compound	symmetry	theory	zero point energy [meV/atom]
SmSc3Bi4Te9Se3	P1	ML-r2SCAN+rVV10	20.0
TiMnPHWO8	Fdd2	ML-r2SCAN+U	95